Properties predicted by machine learning (not calculations)

ML-HSE06 with spin–orbit coupling run on ZnTe/In0.625Ga0.375As0.625P0.375, coherently strained to (001)-oriented MgTe (remark: this method failed a lab check) finished: VBO (ZnTe − In0.625Ga0.375As0.625P0.375) = -0.22 eV
ML-GGA-PBEsol run on Bi4Ra3O12 (space group P2/c, no. 13) finished: estimated band gap E_g = 0.00 eV
ML-r2SCAN+rVV10 with HSE06 band edges run on Al2ZnTe4 (space group I-4, no. 82), Te-on-Al antisite defect (remark: further charges may be stable) finished: (+/0) thermodynamic transition level above the valence band edge = 0.83 eV
ML-r2SCAN+rVV10 run on amorphous In33S40Te19Se8 (remark: a learned potential made the glass) finished: E_form = -0.46 eV/atom
ML-r²SCAN run on SnGa4Sb2Te (space group I-42m, no. 121) finished: electron effective mass m* = 0.051 m_e
ML-r2SCAN with HSE06 band edges run on Cr3Gd2O12 (space group Fddd, no. 70), O-on-Cr antisite defect (remark: further charges may be stable) finished: (0/−) thermodynamic transition level above the valence band edge = 2.55 eV
ML-r²SCAN run on HfMgLi2S4 (space group I-4, no. 82), neutral Li vacancy, Li-rich growth conditions finished: E_form = 4.09 eV
ML-HSE run on Mn2Be3SiMoRh8 (space group Cmcm) finished: estimated band gap E_g = 0.00 eV
ML-r2SCAN+U+rVV10 run on MnCa2Br6 (space group P21/c, no. 14) finished: electron effective mass m* = 5.1 m_e
ML-r²SCAN run on Cs2Sb (space group P-6m2, no. 187) finished: G = 5.1 GPa
ML-r²SCAN run on amorphous Si66Mg31P3 oxide (remark: a learned potential made the glass) finished: DC dielectric constant = 5.54
ML-r²SCAN run on Al5Cu2 (space group C2/c, no. 15), neutral Cu vacancy, Cu-rich growth conditions finished: E_form = 0.91 eV
ML-r²SCAN run on In4Ba12C3 (space group P4/mmm, no. 123) finished: estimated band gap E_g = 0.00 eV
ML-r2SCAN+rVV10 run on ordered Zn0.4Cd0.6S (space group I-4m2, no. 119) finished: estimated band gap E_g = 1.78 eV
ML-RPBE run on La3AsTe3 (space group P213, no. 198), (100) slab finished: DFT (RPBE) adsorption energy for N* = 0.54 eV
ML-r²SCAN run on Pb3Cu (space group Pm-3m, no. 221), (331) slab finished: workfunction = 3.88 eV
ML-r2SCAN+U run on MnTi8Na3O19 (space group Pmn21, no. 31) finished: estimated band gap E_g = 1.53 eV
ML-r²SCAN run on Nb in Pt at 600 K finished: free energy change per solute atom on segregation from the bulk to grain boundaries = -0.07 eV
ML-r2SCAN+rVV10 run on NiAl (110)/Pb-terminated PbTiO3 (100) (tetragonal perovskite type) stack (remark: this method failed a lab check) finished: interfacial cleavage energy = 0.79 J m⁻²
ML-r²SCAN run on BeTe (001)/YAg interface finished: γ_int = -0.81 J m⁻²
ML-r2SCAN, quasi-harmonic to first order run on AlSnTaO6 (space group P-31c) finished: r²SCAN orientation-averaged coefficient of linear thermal expansion at 300 K = 4.7 10⁻⁶/K
ML-r2SCAN+rVV10 run on silicon boron calcium magnesium oxide glass (Si0.46B0.21Ca0.17Mg0.16O1.565) (remark: a learned potential made the glass) finished: E_form = -2.97 eV/atom
ML-r2SCAN+rVV10 run on amorphous Zr69Pb31 oxide (remark: a learned potential made the glass) finished: density ρ = 6.35 g/cm3
ML-r2SCAN+rVV10 run on RhAsS4 (space group P-1, no. 2) (remark: without LO-TO splitting) finished: highest optical phonon frequency at Γ = 450 cm^-1
ML-r2SCAN+rVV10 and HSE06 run on TlGa3B4O12 (space group C2/m, no. 12) finished: static dielectric constant = 11.2
ML-RPBE run on PbLi5Sb (space group P4/mmm, no. 123), (112) slab finished: DFT (RPBE) adsorption energy for C* = 3.86 eV
ML-r²SCAN run on Hf4TaZn3 (space group P4/mmm) finished: formation energy = -0.15 eV/atom
ML-r²SCAN run on Ni3Cu3InZnTi16 (space group P4/mmm, no. 123) finished: estimated band gap E_g = 0.00 eV
ML-r²SCAN run on C3H5N5 (space group P21/c, no. 14), (010) slab, from the bulk band edges finished: E_vac − E_VBM = 6.24 eV
ML-r2SCAN+U run on SrNi2SeO6 (space group R3) finished: incompressibility = 144 GPa
ML-r2SCAN+rVV10 run on amorphous Si61Zr24La15 oxynitride with 55% N (remark: a learned potential made the glass) finished: E_form = -2.17 eV/atom
an ML model of a dielectric-dependent hybrid with spin–orbit coupling run on KNbO3/SrHfxTi1−xO3 (x = 0.25), coherently strained to (001)-oriented NdGaO3 (remark: this method failed a lab check) finished: VBO (KNbO3 − SrHf0.25Ti0.75O3) = 0.01 eV